{"formula": "Pm-3n Nb3Sn(100) on I4/mmm BaO2(001)", "xc": "ML-r2SCAN+rVV10", "remark": "this method failed a lab check", "work per unit area to separate the interface into two free surfaces [J/m²]": 5.47}
{"formula": "hexagonal Cd(10-10) on monoclinic SrAl4O7(001)", "xc": "ML-r2SCAN+rVV10", "remark": "this method failed a lab check", "work per unit area to separate the interface into two free surfaces [J/m²]": 0.84}
{"formula": "cubic ZnS(110) on cubic Ge(111), coincidence cell 2", "xc": "ML-r2SCAN+rVV10", "remark": "this method failed a lab check", "work per unit area to separate the interface into two free surfaces [J/m²]": 0.93}
{"formula": "wurtzite-stannite Cu2MgSiSe4(010) on cubic ZnS(111)A, coincidence cell 2", "xc": "ML-r2SCAN+rVV10", "remark": "this method failed a lab check", "work per unit area to separate the interface into two free surfaces [J/m²]": 0.62}
{"formula": "cubic TiW(110) [bcc (110)] on cubic C(100)", "xc": "ML-r2SCAN+rVV10", "remark": "this method failed a lab check", "work per unit area to separate the interface into two free surfaces [J/m²]": 5.80}
{"formula": "P63/mmc AuSn(10-11) on P4132 Mo3Al2C(100)", "xc": "ML-r2SCAN+rVV10", "remark": "this method failed a lab check", "work per unit area to separate the interface into two free surfaces [J/m²]": 2.84}
{"formula": "cubic HoTl(110) on fluorite ThO2(111)", "xc": "ML-r2SCAN+rVV10", "remark": "this method failed a lab check", "work per unit area to separate the interface into two free surfaces [J/m²]": 1.28}
{"formula": "R-3m NaLuS2(0001) on I-42d CuInSe2(110)", "xc": "ML-r2SCAN+rVV10", "remark": "this method failed a lab check", "work per unit area to separate the interface into two free surfaces [J/m²]": 0.32}
{"formula": "I-4 ZnAl2Se4(100) on P-4m2 CdZnTe2(100) [zincblende (110)]", "xc": "ML-r2SCAN+rVV10", "remark": "this method failed a lab check", "work per unit area to separate the interface into two free surfaces [J/m²]": 0.32}
{"formula": "hexagonal MnTe(11-20) on hexagonal CdS(11-20), coincidence cell 2", "xc": "ML-r2SCAN+rVV10", "remark": "this method failed a lab check", "work per unit area to separate the interface into two free surfaces [J/m²]": 0.64}
{"formula": "Fm-3m MgS(100) on Imma SiB3(110)", "xc": "ML-r2SCAN+rVV10", "remark": "this method failed a lab check", "work per unit area to separate the interface into two free surfaces [J/m²]": 1.01}
{"formula": "Fm-3m MgO(100) on F-43m SiGe(110)", "xc": "ML-r2SCAN+rVV10", "remark": "this method failed a lab check", "work per unit area to separate the interface into two free surfaces [J/m²]": 0.36}